Machine-learning estimates, not calculations

TeO₃(101̄1) (R3̄c) grown on BeF₂(101̄0) (P3₁21) by ML-r²SCAN+rVV10 → work of separation 1.29 J/m²
Rh(110) (Fm3̄m) grown on AlP(100) (F4̄3m) by ML-r²SCAN+rVV10 (remark: this method failed a lab check: work of separation) → work of separation 4.12 J/m²
TiSi(110) (Pnma) grown on TiB₂(101̄2) (P6/mmm) by ML-r²SCAN+rVV10 → work of separation 3.19 J/m²
Nb(110) (Im3̄m) grown on AlInP₂(100) (P4̄m2) [zincblende (110)] by ML-r²SCAN+rVV10 (remark: this method failed a lab check: work of separation) → work of separation 2.62 J/m²
Pd₂B(101) (Pnnm) grown on Ba₃SnO(110) (Pm3̄m) by ML-r²SCAN+rVV10 → work of separation 1.45 J/m²
Au(110) (Fm3̄m) grown on YSi₂(112̄0) (P6/mmm) by ML-r²SCAN+rVV10 → work of separation 2.24 J/m²
R-3m RbHoS2(10-14) on Pnnm CaCl2(110) by ML-r²SCAN+rVV10 → work of separation 0.65 J/m²
PdCoO₂(0001) (R3̄m) grown on RbLuSe₂(0001) (R3̄m) by ML-r²SCAN+rVV10 (remark: this method failed a lab check: work of separation) → work of separation 1.12 J/m²
NiSi₃P₄(100) (I4̄2m) grown on Zr₃GeO₈(001) (I4̄2m) by ML-r²SCAN+rVV10 → work of separation 0.98 J/m²
Pm-3m YbIn(111) on P63/mmc Ti2AlN(0001) by ML-r²SCAN+rVV10 → work of separation 3.1 J/m²
P4/mbm Mo3B2(201) on P4/mmm CuAu(101) by ML-r²SCAN+rVV10 → work of separation 3.5 J/m²
CuAl₂(101) (I4/mcm) grown on ZnAl₂O₄(110) (Fd3̄m) by ML-r²SCAN+rVV10 (remark: this method failed a lab check: work of separation) → work of separation 1.48 J/m²